YMoRu (Imma, #74) by ML-DFT-r2SCAN → plasma frequency ωp 4.65 eV
a-Co–Te–Se (14 at.% Co, 74 at.% Te and 12 at.% Se) by ML-r2SCAN+rVV10 (remark: a learned potential made the glass) → E-modulus 22.1 GPa